Cs2Li3YO4 (P21/c) was studied in ML-HSE06 hybrid DFT, where its electronic contribution to the dielectric constant equals 3.1.